# Surrogate-model predictions for materials that may not exist (not first-principles results)

Q: What does ML-r2SCAN+D3 give for a-S44Se37As19 (remark: a learned potential made the glass)?
A: The formation energy is 0.04 eV/atom.

Task: estimate the ML-DFT (r2SCAN) result for a-Sc2O3-TeO2-Y2O3 (31.7 mol% Sc2O3 and 6.2 mol% Y2O3, balance TeO2) (remark: a learned potential made the glass).
Answer: formation energy -2.46 eV/atom